## amorphous Si69Ba31 oxynitride with 32% N
ML-r²SCAN with HSE06's shift results
remark: a learned potential made the glass; this method failed a lab check
estimated Tauc gap: 4.8 eV

## NbGa3 on Ga2AsP(001)
ML-r2SCAN meta-GGA results
interface energy: 1.1 J/m²

## tantalum tungsten oxide (Ta<sub>12</sub>WO<sub>33</sub>) (P-1, #2), V<sub>O</sub> defect, in the growth environment that most promotes this defect
ML-r²SCAN with HSE06 band edges results
remark: further charges may be stable
formation energy with Fermi level in mid gap: -0.7 eV

## a-Se<sub>45</sub>Te<sub>36</sub>As<sub>19</sub>
ML-r2SCAN meta-GGA results
remark: a learned potential made the glass
static dielectric constant: 20

## Al<sub>0.5625</sub>Ga<sub>0.4375</sub>As<sub>0.625</sub>P<sub>0.0625</sub>Sb<sub>0.3125</sub>/Hg<sub>0.125</sub>Mg<sub>0.875</sub>S<sub>0.125</sub>Se<sub>0.875</sub> heterojunction on Hg<sub>0.4375</sub>Cd<sub>0.5625</sub>S(110)
ML-HSE06 with spin–orbit coupling results
remark: this method failed a lab check
hole barrier from the first layer into the second: 1.7 eV

## Ga<sub>2</sub>SiS<sub>5</sub> (Pc, #7), P<sub>Si</sub> defect
ML-r²SCAN+rVV10 with HSE06 band edges results
remark: further charges may be stable
transition level above valence band (+1/0): 2.2 eV

## VMo2Rh3 (Cmmm)
ML-r2SCAN meta-GGA results
bulk modulus: 279 GPa

## KMgTiNbO<sub>6</sub> (R3m, #160)
ML-r2SCAN meta-GGA results
static permittivity: 28

## Mg<sub>4</sub>TiAu<sub>5</sub> intermetallic (Pmmm, #47)
ML-r2SCAN meta-GGA results
plasma frequency: 5.5 eV

## La<sub>2</sub>Pt<sub>2</sub>Zn intermetallic (P4/mbm, #127)
ML-r2SCAN meta-GGA results
shear modulus: 25 GPa

## a-Y<sub>2</sub>O<sub>3</sub>-Ta<sub>2</sub>O<sub>5</sub> (molar ratio 73:27)
ML-r²SCAN+rVV10 results
remark: a learned potential made the glass
density: 6.2 g/cm³

## Ag<sub>2</sub>F (10-10)/In<sub>4</sub>Sn<sub>3</sub>O<sub>12</sub> (001) stack
ML-r²SCAN+rVV10 with HSE06 band edges results
remark: this method failed a lab check
electron barrier: 0.0 eV

## Nb<sub>4</sub>ON<sub>4</sub> (I4/m, #87)
ML-r2SCAN meta-GGA results
estimated band gap: 0.0 eV

## strontium manganese hafnium nitride (SrMn<sub>3</sub>HfN<sub>5</sub>) (P-43m, #215)
ML-r2SCAN meta-GGA results
bulk modulus: 132 GPa

## TlSbSe<sub>2</sub> (R-3m, #166)
ML-r²SCAN and r²SCAN+rVV10 results
electronic permittivity: 21

## InGaAs (In content 62.5%)/AlAs heterojunction on MgS<sub>0.5</sub>Se<sub>0.5</sub>(110)
ML-HSE06 with spin–orbit coupling results
remark: this method failed a lab check
electron barrier from the first layer into the second: 0.7 eV

## sodium zirconium vanadium oxide (NaZrVO<sub>5</sub>) (P2<sub>1</sub>, #4)
ML-r2SCAN meta-GGA results
remark: without LO-TO splitting
top optical phonon: 955 cm⁻¹

## aluminum selenide (AlSe<sub>2</sub>) (P1, #1)
ML-r²SCAN and r²SCAN+rVV10 results
static permittivity: 9

## TiFePd<sub>6</sub> intermetallic (P4/mmm, #123), (1 1 2) facet
ML-r2SCAN meta-GGA results
adsorption energy of H by r2SCAN: -0.7 eV

## yttrium platinum germanide (YPt<sub>7</sub>Ge<sub>2</sub>) (I4/mmm, #139), (0 0 1) facet
an ML model of the study of adsorption in HSE06 (starting from r²SCAN+rVV10's structures) results
adsorption energy of S by HSE06: -1.4 eV

## scandium silver fluoride (ScAgF<sub>4</sub>) (C2, #5), (0 2 1) facet
ML-r2SCAN meta-GGA results
ionization potential: 6.8 eV

## In0.9375Ga0.0625As/Al0.875Ga0.125As0.0625Sb0.9375 on InP(001)
ML-HSE06 with spin–orbit coupling results
remark: this method failed a lab check
electron barrier from the first layer into the second: 1.1 eV

## indium scandium aluminum oxide (InSc<sub>2</sub>AlO<sub>6</sub>) (C2/c, #15)
ML-r2SCAN meta-GGA results
electronic permittivity by r2SCAN: 3.9

## ZrNiBN (P4/nmm, #129)
ML-r2SCAN meta-GGA results
plasma frequency: 4.2 eV